# Machine-learning estimates for possibly hypothetical materials (not simulated directly)

At the ML-r2SCAN+rVV10 level, the Pb₃As₂Se₆ homobilayer (remark: this method failed a lab check) shows a separation work of 0.333 J/m2.
According to ML-HSE, a Ta self-interstitial in Tb₆Y₃Ta₃Sb₁₀O₃₆ [No. 1] (remark: further charges may be stable; 4f levels left out) has a charge-state transition level (0/-) referenced to the VBM of 2.56 eV.
According to ML-r²SCAN, a (011̄8)-oriented Sr₂CuZn surface [No. 160] has a work function φ of 2.69 eV.
At the ML-r2SCAN+rVV10 level, a-Ge₁₇Te₁₆.₃O₆₆.₇ (remark: a learned potential made the glass) shows a Young's modulus of elasticity of 50.5 GPa.